{"compound": "MgSiSeO₆(101̄2)", "space_group": "#182", "method": "ML-r2SCAN", "ionization potential (IP) [eV]": 7.4}
{"compound": "Er(OH)Se", "space_group": "P3m1", "system": "(11-20) surface", "method": "ML-r2SCAN+rVV10", "remark": "4f levels left out", "ionization potential (IP) [eV]": 4.9}
{"compound": "W₃Ni₃Zn₂Be₄O₁₈(101)", "space_group": "#82", "method": "ML-r2SCAN", "ionization potential (IP) [eV]": 6.4}
{"compound": "HfGeCl6", "space_group": "R3", "system": "(01-12) surface", "method": "ML-r2SCAN+D4", "ionization potential (IP) [eV]": 7.6}
{"compound": "Ra₂Se₃(101̄)", "space_group": "#5", "method": "ML-r2SCAN", "ionization potential (IP) [eV]": 4.4}
{"compound": "CdSiAs2", "space_group": "Pna21", "system": "(010) surface", "method": "ML-r2SCAN", "ionization potential (IP) [eV]": 5.4}
{"compound": "ZrNBr(0001)", "space_group": "#166", "method": "ML-r2SCAN+rVV10", "ionization potential (IP) [eV]": 6.5}
{"compound": "AlCd₂AgS₄(110)", "space_group": "#31", "method": "ML-r2SCAN", "ionization potential (IP) [eV]": 6.2}
{"compound": "Cs₂Fr₃HF₄(121̄)", "space_group": "#8", "method": "ML-r2SCAN+rVV10", "ionization potential (IP) [eV]": 3.1}
{"compound": "PbCS₂O₂(111)", "space_group": "#99", "method": "ML-r2SCAN", "ionization potential (IP) [eV]": 5.7}
{"compound": "Ag5AlS4", "space_group": "P21", "system": "(10-1) surface", "method": "ML-r2SCAN", "ionization potential (IP) [eV]": 5.7}
{"compound": "Rb2RaBr4", "space_group": "I-42d", "system": "(001) surface", "method": "ML-r2SCAN+D4", "ionization potential (IP) [eV]": 6.0}